These calculated values have been blurred a little, so none is exact

formula & symmetry & system & method & remark & binding energy Eb (Hf_Y⁺¹ + N_O⁺⁴ ⇌ (Hf_Y–N_O)⁺⁵, isolated defects minus complex) [eV] \\
\hline
cubic Y2O3 & Ia-3 & Hf on Y's site next to N on O's site & approximate DFT-HSE06 & Hf_Y–N_O(+5) may not be converged & -0.65 \\